Machine-learning estimates, not calculations

Calculations on NbC (100) on top of LaNi2 (100) with ML-r2SCAN+rVV10 yield a work of separation of 2.8 J/m².
Calculations on Pt (100) on top of BaPdS2 (110) with ML-r2SCAN+rVV10 (remark: this method failed a lab check: work of separation) yield a work of separation of 1.73 J/m².
Calculations on LaSe (100) on top of YVO4 (110) with ML-r2SCAN+rVV10 (remark: this method failed a lab check: work of separation) yield a work of separation of 1.11 J/m².
Calculations on MgBr2 (0001) on top of SiO2 (110) [I-42d] with ML-r2SCAN+rVV10 yield a work of separation of 0.2 J/m².
Calculations on CoGe (100) on top of V3Si (100) with ML-r2SCAN+rVV10 yield a work of separation of 3.95 J/m².
Calculations on Sr (0001) on top of PrH2 (111) with ML-r2SCAN+rVV10 yield a work of separation of 0.79 J/m².
Calculations on P-3m1 PtSe2(0001) on R-3m RbSmS2(10-11) with ML-r2SCAN+rVV10 (remark: this method failed a lab check: work of separation) yield a work of separation of 0.24 J/m².
With ML-r2SCAN+rVV10, we obtain for R-3c InF3(01-12) on Fm-3m RbI(110) a work of separation of 0.65 J/m².